Estimates, from a fitted model

Columns: ML-estimated electronic dielectric constant; ML-estimated Debye temperature θ_D [K]; ML-estimated volume per atom [Å³ per atom]; ML-estimated thermal conductivity κ [W/(m K)]; ML-estimated bulk modulus B [GPa]
EuTeO3 is 4.65 307 15.05 2.64 80
Rb0.98Co0.02F is 1.88 227 22.9 1.43 29
Hf0.32Y0.68O1.9 is 3.94 466 13.25 4.26 160
R-3m MnBi0.43Gd1.57Te4 is 13.4 174 30.9 0.89 40
Ba2Ca2As2.6 is 7.4 221 33.1 1.44 35
Sc2CuO4 is 5.1 520 11.09 7.1 160
magnesium methanide is 7.7 795 13.51 20.3 100
CsI0.5Br0.5 is 2.93 134 43.6 0.82 14
SbF5 is 2.03 234 15.06 2.57 14
Ti2N2O is 9.3 628 11.14 7.7 200
bromine(I) fluoride is 3.67 144 21.9 1.32 10
Sm1.84Gd0.16CuO4 is 6.0 395 13.00 3.92 140
ZnPrLaSeO7 is 3.71 374 13.46 1.54 110
BaP3 is 8.6 267 24.8 1.96 40
ErCsBr3Cl is 2.99 134 35.6 0.58 16
cesium orthophosphate is 2.67 189 21.6 0.84 32
Fe0.1455Hg0.0045Bi2Se3 is 19.8 168 28.0 0.78 38
P4/nmm GdBrS is 4.89 202 27.0 1.29 38
B0.89In0.11P is 9.0 764 13.04 63 150
Co4GaAgSe8 is 13.9 259 18.70 1.36 90
Dy2Cs3Ge2IO12 is 3.10 307 17.14 1.26 74
FeBi3O6 is 6.0 260 15.15 1.64 68
Ce0.94La0.06O1.975 is 5.6 450 13.44 9.1 200
CuGa2Nd2Sr2S9 is 5.8 290 22.5 0.90 57
Cu0.46Mg0.54SeO3 is 3.36 364 13.00 2.49 48
ErSbO4 is 3.79 421 12.51 5.6 160
Eu2Hf2O7 is 4.37 437 13.28 2.76 180
RhSn3Sc3Ca4O16 is 3.98 557 12.09 2.53 160
Sc2CoF9 is 2.11 429 14.52 3.54 55
Al0.9In0.1N is 4.34 820 10.90 18.9 190
diyttrium triselenide is 6.4 246 27.8 2.59 55
monoclinic MnCdLa2O6 (P2_1/c) is 5.3 367 12.86 2.20 150